Estimated by a model fitted to DFT

| Formula | Space group | System | Theory | Result |
|---|---|---|---|---|
| cubic BN | - | complex of a lithium interstitial and an extra, interstitial sodium atom | ML-predicted HSE06 | pair binding energy for a Fermi level at the conduction band's bottom 2.03 eV |
| 3C-SiC | - | Sn-on-Si substitution adjacent to the Bi_Si substitutional defect | ML-predicted HSE06 | binding energy with pair and constituents neutral -0.16 eV |
| zinc-blende GaAs | F-43m | Te_As substitution beside a F atom occupying an As site | ML-HSE06 | binding energy evaluated at the conduction band's bottom 1.11 eV |
| alpha-quartz SiO2 | P3221 | complex of Ag substituting for Si and Ga in place of one Si atom | ML-HSE06 | binding energy (positive if they attract) (Ag_Si(-2) + Ga_Si(-1) → Ag_Si–Ga_Si(-3)) -1.19 eV |
| monoclinic HfO2 | - | K occupying one Hf site adjacent to an extra Cu atom between lattice sites | ML-HSE06 | charge-neutral pair binding energy 6 eV |
| bixbyite In2O3 | Ia-3 | V_In-C_i complex | ML-predicted HSE06 | neutral complex dissociation energy 5.73 eV |
| germanium | - | one Ni atom in an interstitial position directly beside the Sb-on-Ge substitution | ML-HSE06 | Fermi-level-dependent binding energy at the valence band's top -0.07 eV |
| silicon | - | one Mn atom in an interstitial position and Te occupying one Si site on neighbouring sites | surrogate HSE06 | binding energy associated with Te_Si(+1) + Mn_i(+1) → Te_Si–Mn_i(+2) 0.26 eV |
| β-Si3N4 | - | Nb_Si-V_N complex | ML-HSE06 | binding energy at E_F = the conduction band's bottom 2.05 eV |
| hexagonal GaN | - | complex of La replacing a Ga atom and Re on the Ga site | ML-HSE06 | pair binding energy for a Fermi level at mid-gap 0.3 eV |
| anatase TiO2 | - | Mo on the Ti sublattice directly beside a single H interstitial | ML-predicted HSE06 | association energy for Mo_Ti(0) + H_i(+1) → Mo_Ti–H_i(+1) 0.03 eV |
| monoclinic Ga2O3 | - | complex of substitutional Ca on the Ga sublattice and substitutional La on the Ga sublattice | ML-HSE06 | complex binding energy, Ca_Ga(0) + La_Ga(0) → Ca_Ga–La_Ga(0) 0.3 eV |